* InY2TaO7 [Cmcm, orthorhombic]: ML-r2SCAN hole mass 1.7 m_e